{"formula": "monoclinic ordered Sc₂Se₀.₅S₂.₅", "sg": "C2/m", "case": "Zr(Sc)", "xc": "ML-HSE06", "remark": "further charges may be stable", "(+/0) CTL above the VBM [eV]": 0.92}
{"formula": "KRb2Dy3Cu18O24", "sg": "P-1", "case": "Cu on Dy's site", "xc": "ML-HSE06", "remark": "further charges may be stable; 4f levels left out", "(+/0) CTL above the VBM [eV]": 0.01}
{"formula": "W2O3(VO4)2", "sg": "Pnma", "case": "Re on W's site", "xc": "ML-r²SCAN with HSE06 band edges", "remark": "further charges may be stable", "(+/0) CTL above the VBM [eV]": 2.39}
{"formula": "tetragonal Al₃As₂CuSe₂", "sg": "P4̄m2", "case": "Mg(Cu)", "xc": "ML-r²SCAN with HSE06 band edges", "remark": "further charges may be stable", "(+/0) CTL above the VBM [eV]": 1.92}
{"formula": "tetragonal AgAl₂CuTe₄", "sg": "I4̄2m", "case": "Mg(Al)", "xc": "ML-r²SCAN+rVV10 with HSE06 band edges", "remark": "further charges may be stable", "(+/0) CTL above the VBM [eV]": 0.01}
{"formula": "hexagonal Ba₂InLiTe₃", "sg": "P6₃mc", "case": "Sc(Ba)", "xc": "ML-r²SCAN with HSE06 band edges", "remark": "further charges may be stable", "(+/0) CTL above the VBM [eV]": 1.34}
{"formula": "rhombohedral GePbSe₂", "sg": "R32", "case": "Cl(Se)", "xc": "ML-DD-RSH-CAM", "remark": "further charges may be stable", "(+/0) CTL above the VBM [eV]": 0.73}
{"formula": "Ag4SiO4", "sg": "P42/n", "case": "As on O's site", "xc": "ML-r²SCAN with HSE06 band edges", "remark": "further charges may be stable", "(+/0) CTL above the VBM [eV]": 0.65}
{"formula": "rhombohedral As₂Li₄Sr", "sg": "R3̄m", "case": "Va(As)", "xc": "ML-r²SCAN with HSE06 band edges", "remark": "further charges may be stable", "(+/0) CTL above the VBM [eV]": 1.56}
{"formula": "orthorhombic Ca₃OSi", "sg": "Pnma", "case": "F(O)", "xc": "ML-r²SCAN with HSE06 band edges", "remark": "further charges may be stable", "(+/0) CTL above the VBM [eV]": 0.59}
{"formula": "BiMg2SbO6", "sg": "R3", "case": "interstitial Bi", "xc": "ML-r²SCAN with HSE06 band edges", "remark": "further charges may be stable", "(+/0) CTL above the VBM [eV]": 2.81}
{"formula": "cubic NY", "sg": "Fm3̄m", "case": "Hᵢ", "xc": "ML-HSE06", "remark": "further charges may be stable", "(+/0) CTL above the VBM [eV]": 1.07}
{"formula": "hexagonal Nb₂O₉Sr₄", "sg": "P6₃/m", "case": "W(Nb)", "xc": "ML-r²SCAN with HSE06 band edges", "remark": "further charges may be stable", "(+/0) CTL above the VBM [eV]": 3.98}
{"formula": "tetragonal AsGaS₄", "sg": "I4̄", "case": "P(S)", "xc": "ML-r²SCAN+rVV10 with HSE06 band edges", "remark": "further charges may be stable", "(+/0) CTL above the VBM [eV]": 0.89}
{"formula": "rhombohedral Nd₄O₁₂Ti₃", "sg": "R3̄m", "case": "Nd(O)", "xc": "ML-DD-RSH-CAM", "remark": "further charges may be stable; 4f levels left out", "(+/0) CTL above the VBM [eV]": 4.29}
{"formula": "KNd2NbO6", "sg": "C2/m", "case": "interstitial K", "xc": "ML-r²SCAN with HSE06 band edges", "remark": "further charges may be stable; 4f levels left out", "(+/0) CTL above the VBM [eV]": 4.30}
{"formula": "tetragonal SSb₂Sr₄", "sg": "I4̄2d", "case": "Sr(S)", "xc": "ML-r²SCAN with HSE06 band edges", "remark": "further charges may be stable", "(+/0) CTL above the VBM [eV]": 1.14}
{"formula": "Ca6GaN5", "sg": "P63/mcm", "case": "O on N's site", "xc": "ML-HSE06", "remark": "further charges may be stable", "(+/0) CTL above the VBM [eV]": 1.61}
{"formula": "Li2MgHfNb2W3O18", "sg": "P3", "case": "W vacancy", "xc": "ML-HSE06", "remark": "further charges may be stable", "(+/0) CTL above the VBM [eV]": 1.68}
{"formula": "cubic BaLa₂O₄", "sg": "Fd3̄m", "case": "Zr(La)", "xc": "ML-r²SCAN with HSE06 band edges", "remark": "further charges may be stable", "(+/0) CTL above the VBM [eV]": 4.64}
{"formula": "monoclinic Ca₃In₂S₆", "sg": "C2/c", "case": "Al(In)", "xc": "ML-HSE06", "remark": "further charges may be stable", "(+/0) CTL above the VBM [eV]": 0.21}
{"formula": "monoclinic INa₂O₆Pr", "sg": "P2₁/c", "case": "Iᵢ", "xc": "ML-r²SCAN with HSE06 band edges", "remark": "further charges may be stable; 4f levels left out", "(+/0) CTL above the VBM [eV]": 2.88}
{"formula": "orthorhombic ordered Cd₀.₅Zn₀.₅Se", "sg": "Pmn2₁", "case": "In(Cd)", "xc": "ML-DD-RSH-CAM", "remark": "further charges may be stable", "(+/0) CTL above the VBM [eV]": 2.38}
{"formula": "tetragonal ZnAl₂GeAs₄", "sg": "#111", "case": "Nd atom occupying an Al lattice site", "xc": "ML-HSE06", "remark": "further charges may be stable; 4f levels left out", "(+/0) CTL above the VBM [eV]": 0.01}